Q: What does ML-r2SCAN+rVV10 give for Sb4Si4BrF3 (Pm)?
A: The predicted energy band gap is 1.0 eV.

Q: What does ML-r2SCAN+rVV10 give for Li2HgCl4 (P-42m)?
A: The m_h* is 2.3 m0.

Task: estimate the ML-r2SCAN+rVV10 result for barium carbonate (001)/iron diarsenide (010) (remark: this method failed a lab check).
Answer: interface separation energy 0.3 J m⁻²

Task: estimate the ML-r2SCAN+rVV10 with HSE06 band edges result for silver gallium selenide (101)/thorium dioxide (110).
Answer: valence band offset (film relative to the substrate) 1.8 eV

Task: estimate the ML-r2SCAN result for amorphous Si47Al36K17 oxide (remark: a learned potential made the glass).
Answer: zero-frequency dielectric constant 5.6

Task: estimate the ML-r2SCAN result for amorphous alumina with a largely disordered Sc3V metal gate, interfacial oxygen 7 nm⁻² (remark: a learned potential made the glass; this method failed a lab check).
Answer: Φ_m,eff 3.1 eV

Task: estimate the ML-r2SCAN+U+rVV10 result for ordered VI0.5Br2.5 (P1).
Answer: m_h* 6 m0

Q: What does ML-r2SCAN give for a single nickel impurity atom in Al?
A: The solution energy relative to the elemental solute is -0.9 eV.

Q: What does ML-r2SCAN+rVV10 give for LaSc10Cu7Te6S14 (P1) (for T = 300 K)?
A: The isotopically pure lattice thermal conductivity is 1.8 W/mK.

Q: What does ML-r2SCAN give for the (103) surface of Ni3CuZn4 (I4/mmm)?
A: The specific surface energy is 1.7 J m⁻².

Task: estimate the ML-r2SCAN result for Tc4BP (P4/mcc).
Answer: B_0 309 GPa

Task: estimate the ML-r2SCAN+rVV10 result for C32H34N2O2S2 (P-1).
Answer: m_h* 9 m0

Task: estimate the ML-r2SCAN+rVV10 result for a-Ta21.2Al7.8Hf2.2O68.9 (remark: a learned potential made the glass).
Answer: tensile modulus 99 GPa

Task: estimate the ML-r2SCAN+rVV10 result for Zr3AlN(001)/palladium(111) (remark: this method failed a lab check).
Answer: interface separation energy 4.7 J m⁻²

Task: estimate the ML-r2SCAN result for amorphous As29Sb12Ge8Se51 (remark: a learned potential made the glass).
Answer: zero-frequency dielectric constant 14

Task: estimate the ML-HSE06 result for substitutional C on the O site in Pd(NO3)2 (P21/c) (remark: further charges may be stable).
Answer: (0/-1) thermodynamic transition level above the valence band edge 2.2 eV

Q: What does ML-HSE06+SOC give for Al0.875In0.125Sb/In0.1875Al0.625Ga0.1875As0.25Sb0.75, coherently strained to (110)-oriented InAs (remark: this method failed a lab check)?
A: The valence band offset (first layer relative to the second layer) is 0.1 eV.

Task: estimate the ML-r2SCAN result for a Ca5Ti2N6(11-1) slab (C2/c).
Answer: ionisation energy 2.9 eV

Q: What does ML-r2SCAN+rVV10 give for titanium nitride (001) in contact with palladium silicide (0001) (remark: this method failed a lab check)?
A: The work of interfacial separation per unit area is 1.8 J m⁻².

Task: estimate the ML-r2SCAN result for a-Si16.8B11.4Al8.4O63.4 (remark: a learned potential made the glass).
Answer: zero-frequency dielectric constant 4.3

Q: What does ML-r2SCAN+rVV10 with HSE06 band edges give for barium telluride (100)/germanium(100)?
A: The valence band offset (film relative to the substrate) is -1.4 eV.

Q: What does ML-r2SCAN give for amorphous zirconia with an AlBe metal gate (remark: a learned potential made the glass; this method failed a lab check)?
A: The Φ_m,eff is 3.7 eV.

Q: What does ML-r2SCAN+U+rVV10 give for MnCl2 (P-3m1) (for T = 300 K)?
A: The isotopically pure lattice thermal conductivity is 4 W/mK.

Task: estimate the ML-HSE06 result for a-GaSbSe (atomic ratio Ga:Sb:Se = 8:17:75) (remark: a learned potential made the glass).
Answer: predicted E_g excluding tail states 1.5 eV